# Output of a DFT surrogate for possibly hypothetical materials (not first-principles results)

Formula	Space group	System	Theory	Remark	Result
interface of SiGe (Ge fraction 0.4375) with SiGe (Ge fraction 0.125), pseudomorphic on GaAs(110)	-	-	ML-HSE06 + SOC	this method failed a lab check	valence-band offset (Si₀.₅₆₂₅Ge₀.₄₃₇₅ minus Si₀.₈₇₅Ge₀.₁₂₅) 0.17 eV
Te4 Ti1 V1	C2/m	-	ML-HSE06 hybrid DFT	-	estimated electronic band gap 0.00 eV
Co2 Hf3 Th1	Cmmm	-	ML-r²SCAN, quasi-harmonic to first order	-	average linear CTE at 300 K (r2SCAN) 8.0 ×10⁻⁶ K⁻¹
Fm-3m K2PtCl6(100) on P-3m1 CaMg2N2(0001)	-	-	ML-r²SCAN+rVV10	this method failed a lab check	work of separation W_sep 0.30 J m⁻²
Al2 Au4 Ga1 Ir2 Mg3	R3m	-	ML-r2SCAN meta-GGA	-	plasma energy ħω_p 5.88 eV
C₈H₈Cu₂N₈	P2₁/c	silicon on the nitrogen site (SiN)	ML-r²SCAN+rVV10 with HSE06 band edges	further charges may be stable	(0/+) level relative to the valence band maximum 0.95 eV
Ca3 Se8 Ta2	C2/m	-	ML-HSE06 hybrid DFT	-	estimated electronic band gap 1.48 eV
B2 Be6 S1	Immm	Be–B antisite pair, charge: 0	ML-r2SCAN meta-GGA	-	energy cost of swapping two nearby atoms 1.64 eV
LaAl3Ga9F2	Cmc21	-	ML-r2SCAN meta-GGA	-	estimated electronic band gap 0.00 eV
Nd3Mg2Al5Si4Po5	Cc	(010) surface	ML-r2SCAN meta-GGA	4f levels left out	ionization potential (IP) 4.39 eV
amorphous Ga₁₃Ge₇₈Te₉	-	-	ML-r²SCAN with HSE06's shift	a learned potential made the glass; this method failed a lab check	estimated Tauc-plot optical bandgap 0.48 eV
C2/m NbAs2(001) on P21/c TaON(111)	-	-	ML-r²SCAN+rVV10	this method failed a lab check	work of separation W_sep 2.27 J m⁻²